Approximate values: calculated results with some random noise added.

As for In migration by the vacancy mechanism in Ta (Im-3m, bcc, on Ta's site, paired with a vacancy of Ta), the vacancy formation energy (E<sub>vf</sub>) with approximate DFT (r2SCAN) comes out at about 3.37 eV.
Applied to N on O's site next to Si on Hf's site in monoclinic HfO2 (P21/c), approximate hybrid DFT (HSE06) gives the metastable transition level ε(0/+1) measured from the VBM as 2.45 eV.
For Hf3Pd on amorphous SiO2 (remark: a learned potential made the glass), we find the approximate DFT (r2SCAN) unrelaxed work of separation to be 2.30 J/m2.
The approximate DFT (r2SCAN) functional places the migration barrier for 3D diffusion for interstitial magnesium diffusion in gallium antimonide (No. 216, zinc-blende, 2+ charge state) at 0.68 eV.
